Calculated results with some random noise added

| crystal | symmetry | system | theory | result |
|---|---|---|---|---|
| SiGe | F-43m | interstitial Zn in the 0 charge state, ordered zinc-blende | approximate r2SCAN | migration barrier (in all three dimensions) 1.08 eV |
| In2O3 | Ia-3 | interstitial S atoms in the +2 charge state, bixbyite | approximate r2SCAN | long-range migration barrier (in all three dimensions) 1.82 eV |